{"formula": "orthorhombic Ru₂Si (001)/cubic InAs (110) contact, lattice match 2", "xc": "ML-r2SCAN+rVV10 with HSE06 band edges", "remark": "this method failed a lab check", "electron barrier [eV]": -0.5}